Machine-learning estimates for materials that may not exist (not calculations)

With ML-r²SCAN+rVV10 with HSE06 band edges, we obtain for a Cu₂ZnGeSe₄(101)/RbMnF₃(100) heterostructure a barrier height for holes going from Cu₂ZnGeSe₄ to RbMnF₃ of 1.38 eV. Calculations on R-3m KLuS2(10-11) on P42/mnm MgTa2O6(100) with ML-r²SCAN+rVV10 with HSE06 band edges yield a barrier height for holes going from KLuS₂ to MgTa₂O₆ of 2.49 eV.